# Output of a DFT surrogate (not first-principles results)

| formula | space group | system | theory | remark | result |
|---|---|---|---|---|---|
| Ga8Tb3 | Immm, no. 71 | (011) surface plane | ML-r²SCAN | - | surface energy per unit area 1.03 J/m^2 |
| InxGa1−xAs (x = 0.8125)/Al0.875Ga0.125As0.75Sb0.25 heterojunction on InP(001) | - | - | ML-HSE06+SOC | this method failed a lab check | conduction band step from In0.8125Ga0.1875As to Al0.875Ga0.125As0.75Sb0.25 0.91 eV |
| In0.5625Al0.4375As/GaAs0.0625Sb0.9375 on CdS(110) | - | - | ML-HSE06+SOC | this method failed a lab check | conduction band step from In0.5625Al0.4375As to GaAs0.0625Sb0.9375 0.31 eV |
| Mg2CeThAs4 | P2/m | - | ML-r2SCAN+rVV10 | - | effective mass (holes) 0.85 mₑ |
| Er2O6Se | I4_1/acd, no. 142 | - | ML-r2SCAN+rVV10 | - | m_e* 0.63 mₑ |
| Ga5Co2Zr4 | P2/m, no. 10 | - | ML-r²SCAN | - | bulk modulus 115 GPa |
| BiTeO4 | C2, no. 5 | fluorine incorporated on the oxygen sublattice | ML-HSE | further charges may be stable | (+1/0) charge transition level above the VBM 2.66 eV |
| amorphous Al78Mo15Ti7 oxide | - | - | ML-r²SCAN | a learned potential made the glass | ε(0) 10.8 |
| amorphous In0.8Sc0.2O1.5/4H-SiC gate stack | - | - | ML-r2SCAN with hybrid band edges | a learned potential made the glass; this method failed a lab check | conduction band offset (CBO, barrier for electrons) -1.85 eV |
| Sb(0001) on SrF2(110) (fluorite structure) | - | - | ML-r2SCAN+rVV10 with HSE06 band edges | - | barrier height Φ_Bn 5.05 eV |
| trigonal CaSb2O6(10-11)/tetragonal SnO2(101), lattice match 3 | - | - | ML-r2SCAN+rVV10 with HSE06 band edges | - | valence band step from SnO2 to CaSb2O6 -0.60 eV |
| HoScO3 | Pnma | interstitial O, in the growth that favours it most | ML-r2SCAN with HSE06 band edges | further charges may be stable | defect formation energy with E_F halfway between the VBM and CBM 1.09 eV |